{"formula": "CuSO4", "sg": "Cmcm", "case": "neutral Cu vacancy", "xc": "ML-r2SCAN meta-GGA", "ΔM_tot per vacancy [Bohr magnetons]": 1.061}
{"formula": "zinc cobaltite", "sg": "#227", "case": "neutral missing oxygen atom", "xc": "ML-r2SCAN meta-GGA", "ΔM_tot per vacancy [Bohr magnetons]": -0.004}
{"formula": "K5AlPbO6", "sg": "#176", "case": "neutral missing oxygen atom", "xc": "ML-r2SCAN+rVV10", "ΔM_tot per vacancy [Bohr magnetons]": 0.004}
{"formula": "Ga2AlN3", "sg": "I-4m2", "case": "neutral N vacancy", "xc": "ML-r2SCAN+rVV10", "ΔM_tot per vacancy [Bohr magnetons]": 0.998}
{"formula": "La4UN5", "sg": "I4/m", "case": "neutral N vacancy", "xc": "ML-r2SCAN+rVV10", "ΔM_tot per vacancy [Bohr magnetons]": 0.047}
{"formula": "Rb2MgH4", "sg": "#62", "case": "neutral missing rubidium atom", "xc": "ML-r2SCAN meta-GGA", "ΔM_tot per vacancy [Bohr magnetons]": 0.927}
{"formula": "TlNiAtO6", "sg": "#166", "case": "neutral missing oxygen atom", "xc": "ML-r2SCAN meta-GGA", "ΔM_tot per vacancy [Bohr magnetons]": 0.008}
{"formula": "Sc3Al5Te", "sg": "#139", "case": "neutral missing tellurium atom", "xc": "ML-r2SCAN meta-GGA", "ΔM_tot per vacancy [Bohr magnetons]": 0.004}
{"formula": "RhPt5", "sg": "#65", "case": "neutral missing rhodium atom", "xc": "ML-r2SCAN meta-GGA", "ΔM_tot per vacancy [Bohr magnetons]": -1.801}
{"formula": "GeO2", "sg": "Immm", "case": "neutral Ge vacancy", "xc": "ML-r2SCAN meta-GGA", "ΔM_tot per vacancy [Bohr magnetons]": 0.017}
{"formula": "Mn9Ti4S", "sg": "#194", "case": "neutral missing sulfur atom", "xc": "ML-r2SCAN meta-GGA", "ΔM_tot per vacancy [Bohr magnetons]": 0.135}
{"formula": "Ba3GaN", "sg": "#62", "case": "neutral missing nitrogen atom", "xc": "ML-r2SCAN meta-GGA", "ΔM_tot per vacancy [Bohr magnetons]": 0.005}
{"formula": "Ca4Te3Ag2Cd3P8", "sg": "#156", "case": "neutral missing calcium atom", "xc": "ML-r2SCAN meta-GGA", "ΔM_tot per vacancy [Bohr magnetons]": -0.003}
{"formula": "PrThFe2", "sg": "#38", "case": "neutral missing praseodymium atom", "xc": "ML-r2SCAN meta-GGA", "remark": "4f moments left out", "ΔM_tot per vacancy [Bohr magnetons]": 0.148}
{"formula": "Ge4SiSe6", "sg": "#9", "case": "neutral missing selenium atom", "xc": "ML-r2SCAN+rVV10", "ΔM_tot per vacancy [Bohr magnetons]": -0.002}
{"formula": "Ag2FeAlO4", "sg": "#164", "case": "neutral missing oxygen atom", "xc": "ML-r2SCAN meta-GGA", "ΔM_tot per vacancy [Bohr magnetons]": 0.008}
{"formula": "In4GeS3", "sg": "I4/mmm", "case": "neutral In vacancy", "xc": "ML-r2SCAN+rVV10", "ΔM_tot per vacancy [Bohr magnetons]": 0.001}
{"formula": "SrGeN2", "sg": "#122", "case": "neutral missing nitrogen atom", "xc": "ML-r2SCAN meta-GGA", "ΔM_tot per vacancy [Bohr magnetons]": 1.021}
{"formula": "CsCu3S3", "sg": "#148", "case": "neutral missing copper atom", "xc": "ML-r2SCAN meta-GGA", "ΔM_tot per vacancy [Bohr magnetons]": 0.002}
{"formula": "Mg13CuTi7N14", "sg": "#143", "case": "neutral missing nitrogen atom", "xc": "ML-r2SCAN meta-GGA", "ΔM_tot per vacancy [Bohr magnetons]": 0.005}
{"formula": "Ag2BeSnS4", "sg": "R-3m", "case": "neutral S vacancy", "xc": "ML-HSE06+D3", "ΔM_tot per vacancy [Bohr magnetons]": -0.002}
{"formula": "Ag2TaSbO6", "sg": "#14", "case": "neutral missing oxygen atom", "xc": "ML-r2SCAN meta-GGA", "ΔM_tot per vacancy [Bohr magnetons]": -0.002}
{"formula": "Lu3TiN4", "sg": "#65", "case": "neutral missing nitrogen atom", "xc": "ML-r2SCAN meta-GGA", "ΔM_tot per vacancy [Bohr magnetons]": 0.000}
{"formula": "RbBa7Sc4Ir4O24", "sg": "#115", "case": "neutral missing oxygen atom", "xc": "ML-r2SCAN meta-GGA", "ΔM_tot per vacancy [Bohr magnetons]": 0.017}
{"formula": "Ba4Te3Cl", "sg": "#139", "case": "neutral missing chlorine atom", "xc": "ML-r2SCAN+rVV10", "ΔM_tot per vacancy [Bohr magnetons]": 0.012}
{"formula": "Co2Rh5Mn", "sg": "#139", "case": "neutral missing cobalt atom", "xc": "ML-r2SCAN meta-GGA", "ΔM_tot per vacancy [Bohr magnetons]": -1.327}
{"formula": "SnNb3N6", "sg": "P-3m1", "case": "neutral N vacancy", "xc": "ML-r2SCAN meta-GGA", "ΔM_tot per vacancy [Bohr magnetons]": 0.001}
{"formula": "CaLaZnRuO6", "sg": "#7", "case": "neutral missing oxygen atom", "xc": "ML-r2SCAN meta-GGA", "ΔM_tot per vacancy [Bohr magnetons]": 0.550}
{"formula": "Ti2Sn3", "sg": "#121", "case": "neutral missing tin atom", "xc": "ML-r2SCAN meta-GGA", "ΔM_tot per vacancy [Bohr magnetons]": 0.005}
{"formula": "Pb3Zr2TiO9", "sg": "#156", "case": "neutral missing oxygen atom", "xc": "ML-r2SCAN meta-GGA", "ΔM_tot per vacancy [Bohr magnetons]": -0.005}
{"formula": "Pb3CdS4", "sg": "#166", "case": "neutral missing sulfur atom", "xc": "ML-r2SCAN+rVV10", "ΔM_tot per vacancy [Bohr magnetons]": 0.000}
{"formula": "ZrFe7Ge7", "sg": "I-42m", "case": "neutral Ge vacancy", "xc": "ML-r2SCAN meta-GGA", "ΔM_tot per vacancy [Bohr magnetons]": 0.257}